Machine-learning estimates, not calculations

ML-estimated DFT-HSE06 predicts that a Ti–Fe defect pair (Ti_Ga–Fe_Ga) in monoclinic Ga₂O₃ (remark: shallow levels aren't counted) has a (2+/+) CTL above the VBM of 0.35 eV.